Q: What does ML-r2SCAN+rVV10 give for amorphous Ge64Sn36 oxide (remark: a learned potential made the glass)?
A: The formation energy is -1.67 eV/atom.

Task: estimate the ML-HSE06 result for the (110) surface of MnCrVO6 in P42nm (from the bulk band edges).
Answer: ionization energy 7.73 eV

Task: estimate the ML-r2SCAN+rVV10 result for amorphous boron aluminum oxynitride (Al/(B+Al) = 0.47, N/(N+O) = 0.32) (remark: a learned potential made the glass).
Answer: density 2.56 g/cm³

Task: estimate the ML-r2SCAN with HSE06 band edges result for Cu(Mg) in magnesium scandium sulfide in Fd-3m (remark: further charges may be stable).
Answer: transition level above valence band (0/-1) 0.95 eV

Task: estimate the ML-r2SCAN with HSE06 band edges result for P(As) in Ga2CaAs2 in R-3m (in the growth that favours it most) (remark: further charges may be stable).
Answer: formation energy with Fermi level in mid gap 0.05 eV

Task: estimate the ML-r2SCAN+D3 result for amorphous Te0.76As0.17Se0.07 (remark: a learned potential made the glass).
Answer: estimated gap without tail states 0.91 eV

Q: What does ML-r2SCAN+rVV10 give for V(N)^0 in Zn3Ti4Sc5N5 in Fm-3m (N-rich)?
A: The formation energy is 5.00 eV.

Q: What does ML-r2SCAN+rVV10 give for Cu2Th2YO4Se2 in P1?
A: The mean linear thermal expansion at 300 K is 10.8 ppm/K.

Q: What does ML-r2SCAN give for Pd2ZnAl6 in C2/m?
A: The bulk modulus is 117 GPa.

Q: What does ML-r2SCAN give for amorphous Si89Al11 oxynitride with 29% N (remark: a learned potential made the glass)?
A: The formation energy is -2.29 eV/atom.

Q: What does ML-HSE06 give for the (211) BiGa15As16 surface in I-43m (from the bulk band edges)?
A: The ionization energy is 5.01 eV.

Q: What does ML-r2SCAN give for C12H23NO4 in Cc?
A: The formation energy is -0.32 eV per atom.